Surrogate-model predictions

At the estimated r2SCAN level, tin migration by the interstitial mechanism in ZrO2 (space group P42/nmc) (tetragonal, charge +2) shows a hopping barrier for long-range diffusion of 1.82 eV.